Calculated results with some random noise added

At the approximate HSE06 level, Y on Ge's site next to interstitial H in alpha-quartz GeO2 (P3121) shows a trap depth Ec − Et (+/0) of 4.01 eV.
According to approximate HSE06, Sc on Hf's site next to Sr on Hf's site in HfZrO4 (Pc) (an ordered alloy) has a trap depth Ec − Et (0/−) of 5.02 eV.